Formula, Symmetry, Method, Formation energy [eV per atom]
Y2Pd4SiIr3, P-4m2, ML-r2SCAN, -0.63
Pd4Fe4Si, P-6m2, ML-r2SCAN, -0.16
Sr2Mg3S5, Cmc21, ML-r2SCAN, -1.92
As8Ga14HfRuO36, P2, ML-r²SCANh, -1.81
Be6MnZr3Hf2Te6, Pnma, ML-r²SCAN+rVV10, -0.58
NaGaS2O8, Cm, ML-r2SCAN, -1.72
Rb2CdSiTe2Se2, Fmm2, ML-r2SCAN, -0.89
Cu4ThSi3, P4/mmm, ML-r2SCAN, -0.39